MoSe$_{4}$Tl$_{2}$(10$\bar{1}$) surface (No. 5), from the bulk band edges by ML-hybrid DFT (HSE06) => ionisation energy 5.6 eV
Ge$_{3}$Si$_{3}$V$_{10}$(100) surface (No. 42) by ML-DFT (r2SCAN) => r²SCAN ΔE$_{ads}$(N) -2.4 eV